HfSi on a c-BN(001) substrate was studied in ML-DFT-r2SCAN, where its interfacial energy γ equals 2.9 J/m2.